Machine-learning estimates, not calculations

alpha-quartz SiO2 (space group P3_221), Li_i-F_O
functional: surrogate DFT-HSE06
binding energy (positive if they attract) (F_O(-1) + Li_i(-1) → F_O–Li_i(-2)): -0.03 eV

C (space group Fd-3m), Te_C-Sn_C
functional: ML-estimated DFT-HSE06
binding energy (positive if they attract) (between neutral defects): -1.21 eV

fluorite CeO2, Cl on O's site next to Cu on Ce's site
functional: ML-estimated DFT-HSE06
binding energy (positive if they attract) (Cl_O(+1) + Cu_Ce(-3) → Cl_O–Cu_Ce(-2)): 1.83 eV

rutile TiO2 (space group P4_2/mnm), Cu_i-Zn_Ti
functional: surrogate DFT-HSE06
binding energy (positive if they attract) (Zn_Ti(0) + Cu_i(+2) → Zn_Ti–Cu_i(+2)): 0.5 eV

h-BN (space group P63/mmc), Mg on B's site next to interstitial K
functional: estimated DFT-HSE06
binding energy (positive if they attract) (Mg_B(+1) + K_i(+1) → Mg_B–K_i(+2)): 0.5 eV

zinc-blende GaSb, Na_i-N_Sb
functional: ML-estimated DFT-HSE06
binding energy (positive if they attract) (N_Sb(0) + Na_i(+1) → N_Sb–Na_i(+1)): -0.04 eV

zincite (ZnO), Ca_Zn-As_O
functional: surrogate DFT-HSE06
binding energy (positive if they attract) (As_O(0) + Ca_Zn(0) → As_O–Ca_Zn(0)): -0.09 eV

tetragonal SnO, N_O-Li_Sn
functional: ML-estimated DFT-HSE06
binding energy (positive if they attract) (Fermi level at the valence band's top): 0.6 eV

fluorite CaF2, Na_i-Sc_Ca
functional: ML-estimated DFT-HSE06
binding energy (positive if they attract) (Sc_Ca(0) + Na_i(+1) → Sc_Ca–Na_i(+1)): 0.36 eV

zinc-blende CdTe, Hf_Cd-Ca_Cd
functional: ML-DFT-HSE06
binding energy (positive if they attract) (Ca_Cd(0) + Hf_Cd(+2) → Ca_Cd–Hf_Cd(+2)): 0.06 eV

monoclinic ZrO2 (space group P2_1/c), vanadium in an interstitial position next to a Cl substitutional on O
functional: ML-predicted DFT-HSE06
binding energy (positive if they attract) (Cl_O(+1) + vanadium_i(-1) → Cl_O–vanadium_i(0)): 0.63 eV

alpha-Al2O3 (space group R-3c), Y on Al's site next to Zr on Al's site
functional: ML-DFT-HSE06
binding energy (positive if they attract) (Y_Al(0) + Zr_Al(0) → Y_Al–Zr_Al(0)): 0.36 eV

HfO2 (space group Pca21), N on O's site next to interstitial Cu
functional: estimated DFT-HSE06
binding energy (positive if they attract) (N_O(-1) + Cu_i(-1) → N_O–Cu_i(-2)): 0.27 eV

CuAu-type InGaAs2, K_i-W_Ga, compositionally ordered alloy
functional: ML-estimated DFT-HSE06
binding energy (positive if they attract) (Fermi level at the conduction band's bottom): -0.13 eV

ZB InP, Sr_In-B_In
functional: surrogate DFT-HSE06
binding energy (positive if they attract) (Fermi level at mid-gap): 0.34 eV

zinc-blende GaAs (space group F-43m), Br on As's site next to O on As's site
functional: ML-predicted DFT-HSE06
binding energy (positive if they attract) (Br_As(0) + O_As(-1) → Br_As–O_As(-1)): 0.64 eV

β-Ga2O3 (space group C2/m), Ti_Ga-Mo_Ga
functional: ML-DFT-HSE06
binding energy (positive if they attract) (Mo_Ga(+2) + Ti_Ga(+1) → Mo_Ga–Ti_Ga(+3)): -0.69 eV

4H-SiC, P_Si-Ge_C
functional: ML-DFT-HSE06
binding energy (positive if they attract) (between neutral defects): 0.46 eV

Si-I, N_i-I_Si
functional: surrogate DFT-HSE06
binding energy (positive if they attract) (I_Si(+1) + N_i(-1) → I_Si–N_i(0)): 1.36 eV

bixbyite In2O3 (space group Ia-3), Ba on In's site next to a vacancy of O
functional: ML-DFT-HSE06
binding energy (positive if they attract) (Ba_In(-1) + v_O(+2) → Ba_In–v_O(+1)): 1.4 eV

N2 O1 Si2 (space group Cmc2_1), C_i-P_Si
functional: estimated DFT-HSE06
binding energy (positive if they attract) (P_Si(+1) + C_i(+1) → P_Si–C_i(+2)): -0.72 eV

A-type La2O3, F_i-Ag_La
functional: surrogate DFT-HSE06
binding energy (positive if they attract) (Ag_La(-2) + F_i(-1) → Ag_La–F_i(-3)): 0.13 eV

molybdenite (MoS2) (space group P6_3/mmc), Zn_Mo-O_S
functional: ML-DFT-HSE06
binding energy (positive if they attract) (O_S(0) + Zn_Mo(-1) → O_S–Zn_Mo(-1)): 0.35 eV

zircon-type ZrSiO4, Ti_Si-Re_Zr
functional: ML-DFT-HSE06
binding energy (positive if they attract) (Re_Zr(-1) + Ti_Si(-1) → Re_Zr–Ti_Si(-2)): 0.44 eV